Rough figures, taken from calculations and perturbed at random

CaF2 (Fm-3m), nearest-neighbor pair of Y at a Ca site and substitutional La on the Ca sublattice; approximate HSE06 (remark: the host may rearrange around La_Ca–Y_Ca(-1); the host may rearrange around Y_Ca(-1)); binding energy (positive if they attract) (La_Ca(0) + Y_Ca(-1) → La_Ca–Y_Ca(-1)): 0.81 eV
cubic GaAs, substitutional As on the Ga sublattice next to Si on the Ga site; approximate HSE06; binding energy of the pair in charge state +3: -0.6 eV
Hf0.5Zr0.5O2 in hafnia's polar orthorhombic form, with Hf and Zr in alternate (001) planes, substitutional Sc on the Hf sublattice beside C at an O site; approximate HSE06; binding energy (positive if they attract) (C_O(+2) + Sc_Hf(-1) → C_O–Sc_Hf(+1)): 0.66 eV
bulk 2H-WS2, vacancy of S next to interstitial H; approximate HSE06; pair binding energy at total charge 0: 2.14 eV
germanium, P_Ge-V_Ge complex; approximate HSE06; complex binding energy, P_Ge(+1) + v_Ge(-3) → P_Ge–v_Ge(-2): 1.19 eV
wurtzite GaN (P63mc), Fe atom occupying a Ga site paired with an In atom occupying a Ga site; approximate HSE06; pair binding energy for a Fermi level at the conduction band's bottom: -0.15 eV
β-Si3N4, interstitial H adjacent to Si substituting for N; approximate HSE06; binding energy (positive if they attract) (between neutral defects): 3.87 eV
alpha-quartz SiO2 (P3221), B atom occupying a Si site paired with a Na atom at an interstitial site; approximate HSE06; binding energy with the Fermi level at the valence band's top: 0.08 eV
rutile SnO2, F on O's site next to Ga on Sn's site; approximate HSE06; energy gain upon F_O(+1) + Ga_Sn(0) → F_O–Ga_Sn(+1): 0.54 eV
polar orthorhombic HfO2, lanthanum at a hafnium site paired with zirconium replacing a hafnium atom; approximate HSE06; binding energy with pair and constituents neutral: 0.63 eV
monoclinic ZrO2, N on O's site next to Ti on Zr's site; approximate HSE06; energy released by the reaction N_O(+2) + Ti_Zr(0) → N_O–Ti_Zr(+2): 1.11 eV
silicon, Au_Si-Ga_Si complex; approximate HSE06; reaction energy gain for Au_Si(+1) + Ga_Si(-1) → Au_Si–Ga_Si(0): 0.92 eV
antiferrodistortive SrTiO3, Na_Sr-H_i pair; approximate HSE06 (remark: sensitive to the host's soft mode; the perfect host can distort, which the reference lacks); binding energy (positive if they attract) (Fermi level at the host's own trapped hole's level): 0.15 eV
cubic BN, H interstitial next to an extra, interstitial H atom; approximate HSE06; binding energy in the neutral charge state: 3.54 eV
4H-SiC, first-neighbour pair formed by Sc at a site normally held by Si and an interstitial O atom; approximate HSE06; defect-pair binding energy for Sc_Si(-1) + O_i(-2) → Sc_Si–O_i(-3): -0.34 eV
bixbyite Sc2O3, N_O-Si_Sc pair; approximate HSE06; binding energy of the +1 complex: 0.63 eV